Surrogate-model predictions

| formula | theory | work of separation [J/m²] |
|---|---|---|
| Fd-3m LaRu2(100) on Pm-3m LaSn3(100) | ML-r2SCAN+rVV10 | 2.54 |